Estimated by a model fitted to DFT

SiC (space group P63mc), vacancy-assisted diffusion of substitutional Sn on Si sites, 4H, 1+ charge state
functional: ML-predicted HSE06
migration barrier: 6.98 eV

ZnTe (space group F-43m), Ti migration by the vacancy mechanism, zinc-blende, on Zn's site, paired with a vacancy of Zn, charge -2
functional: ML-estimated HSE06
migration barrier: 1.41 eV

HfSiO4 (space group I41/amd), Mo_i migration, zircon-type, neutral charge state
functional: ML-r2SCAN
migration barrier: 1.03 eV

ZrN (space group Fm-3m), vacancy-assisted diffusion of substitutional Be on Zr sites, rock-salt
functional: ML-r2SCAN
migration barrier: 3.12 eV